Machine-learning estimates, not calculations

Al3Sc(111)/MgB-ended aluminium diboride-type magnesium diboride (10−14)
functional: surrogate r²SCAN+rVV10
remark: this method has passed no lab check, and failed one on pairs that react
reversible work per unit area to separate the interface into two free surfaces: 2.2 J m-2

cubic HfW2(111) grown on rhombohedral sodium lutetium sulfide (10-14)
functional: surrogate r²SCAN+rVV10
remark: this method failed a lab check: work of separation
work per unit area to separate the interface into two free surfaces: 1.5 J m-2